Output of a DFT surrogate for known or invented materials (not calculations):

With ML-r²SCAN with HSE06 band edges, we obtain for Sb on Sn's site in Cu2CdSnSe2S2 (Fmm2) (in the growth that favours it most) (remark: further charges may be stable) a formation energy ΔEf with the Fermi level at the center of the bandgap of 0.73 eV.
Calculations on In and Pd on each other's sites in hexagonal intermetallic CaPd₄In₆ (P6̄m2) (charge: 0) with ML-r2SCAN yield an energy required to interchange two atoms on nearby lattice sites of 1.02 eV.
With ML-r²SCAN with HSE06 band edges, we obtain for a substitutional Br impurity at the O site in orthorhombic silver aluminium oxide (remark: further charges may be stable) a (+1/0) defect level above the top of the valence band of 2.35 eV.
With ML-RPBE, we obtain for the (010) facet of orthorhombic barium palladium germanide (Ba₂Pd₅Ge₄) (Cmce) a RPBE adsorption energy of O of -0.54 eV.